A fitted model's guesses for known or invented materials.

Pt7Cu deposited on AlGaSb2 (110) by ML-r2SCAN → interface energy per unit area -1.4 J/m²